Na2YHfGaHgBr12 [P1] by ML-r²SCAN+rVV10 => formation enthalpy -1.46 eV atom⁻¹
AgGa4GeSe8 [R3m] by ML-r2SCAN meta-GGA => formation enthalpy -0.48 eV atom⁻¹
ZnSn2 [C2/m] by ML-r²SCAN+rVV10 => formation enthalpy 0.14 eV atom⁻¹
SrZrB<sub>2</sub>Se<sub>2</sub>S<sub>4</sub> [R-3] by ML-r²SCAN+rVV10 => formation enthalpy -1.18 eV atom⁻¹
C<sub>69</sub>N<sub>4</sub> [R3] by ML-r²SCAN+rVV10 => formation enthalpy 0.06 eV atom⁻¹
Ni<sub>3</sub>Cu<sub>2</sub>Zn<sub>4</sub> [C2/m] by ML-r2SCAN meta-GGA => formation enthalpy -0.14 eV atom⁻¹
Na<sub>11</sub>Ni<sub>5</sub>Ba<sub>14</sub>N<sub>6</sub> [F-43m] by ML-r2SCAN meta-GGA => formation enthalpy -0.27 eV atom⁻¹
K<sub>2</sub>(TeO<sub>2</sub>)(TeO<sub>3</sub>) [P2<sub>1</sub>/m] by ML-r2SCAN meta-GGA => formation enthalpy -1.48 eV atom⁻¹
Cr4GeSiC2 [P-6m2] by ML-r2SCAN meta-GGA => formation enthalpy -0.05 eV atom⁻¹
Zr<sub>3</sub>Nb<sub>8</sub>C<sub>7</sub> [P-3m1] by ML-r2SCAN meta-GGA => formation enthalpy -0.73 eV atom⁻¹
Sc4MgSb4Te [Immm] by ML-r²SCAN+rVV10 => formation enthalpy -1.05 eV atom⁻¹
KBe<sub>4</sub>H<sub>5</sub>(BH<sub>4</sub>)<sub>4</sub> [P4/nmm] by ML-r2SCAN meta-GGA => formation enthalpy -0.18 eV atom⁻¹
NaInSn [P1] by ML-r2SCAN meta-GGA => formation enthalpy -0.22 eV atom⁻¹
Sr<sub>2</sub>Al<sub>3</sub>O<sub>6</sub>(O<sub>2</sub>) [I222] by ML-HSE06 hybrid DFT => formation enthalpy -2.66 eV atom⁻¹
V14Cr9Ni6Ru6 [P-3m1] by ML-r2SCAN meta-GGA => formation enthalpy -0.15 eV atom⁻¹
Ta14Ni [P42/mnm] by ML-r2SCAN meta-GGA => formation enthalpy -0.01 eV atom⁻¹
Bi<sub>6</sub>CrO<sub>12</sub> [R-3] by ML-HSE06 hybrid DFT => formation enthalpy -1.12 eV atom⁻¹
Ni<sub>3</sub>ZrO<sub>5</sub> [P-1] by ML-r²SCAN+U => formation enthalpy -2.02 eV atom⁻¹
Mg<sub>4</sub>CdV<sub>3</sub>F<sub>16</sub> [Imm2] by ML-r²SCAN+U => formation enthalpy -3.36 eV atom⁻¹
BaAlO(BO<sub>3</sub>) [P2<sub>1</sub>/c] by ML-r2SCAN meta-GGA => formation enthalpy -3.13 eV atom⁻¹
Ca<sub>6</sub>Sc<sub>8</sub>C<sub>36</sub>F<sub>9</sub> [C2/m] by ML-r2SCAN meta-GGA => formation enthalpy -1.11 eV atom⁻¹
CoNi<sub>3</sub>Zn [P2<sub>1</sub>/m] by ML-r2SCAN meta-GGA => formation enthalpy -0.05 eV atom⁻¹
Li5Mn7S16 [C2221] by ML-r²SCAN+U => formation enthalpy -0.93 eV atom⁻¹
La<sub>2</sub>CdNiO<sub>6</sub> [P2<sub>1</sub>/c] by ML-r2SCAN meta-GGA => formation enthalpy -2.43 eV atom⁻¹